Estimates for ideal, clean interfaces

ML-predicted r2SCAN+rVV10 gives Rh (110)/orthorhombic CaSnO3 (010) (remark: this method failed a lab check: work of separation) a work of separation W_sep of 2.21 J/m2. ML-predicted r2SCAN+rVV10 gives TaNi2 (112)/InAs (100) (remark: this method failed a lab check: work of separation) a work of separation W_sep of 3.27 J/m2. ML-predicted r2SCAN+rVV10 predicts that Pd16S7 (110)/RbI (110) (remark: this method failed a lab check: work of separation) has a work of separation W_sep of 0.75 J/m2. ML-predicted r2SCAN+rVV10 gives Pt6Si5 (001)/AgAlSe2 (103) (remark: this method failed a lab check: work of separation) a work of separation W_sep of 1.38 J/m2.